SnO$_{2}$(100) (P4$_{2}$/mnm) covered by Xe(100) (Fm$\bar{3}$m) / ML-r2SCAN+rVV10 / dipole potential step across the interface -0.46 eV
AuAg$_{4}$La (F$\bar{4}$3m, cubic) / ML-r2SCAN / vib. free energy (100 K) 6.7 meV/atom
Ga$_{4}$GeO$_{8}$(001) (C2/m) covered by Pd$_{2}$Si(10$\bar{1}$0) (P$\bar{6}$2m) / ML-r2SCAN+rVV10 / dipole potential step across the interface -0.94 eV
Cu5AlSi2 (Pbam) / ML-r2SCAN / C44 55.3 GPa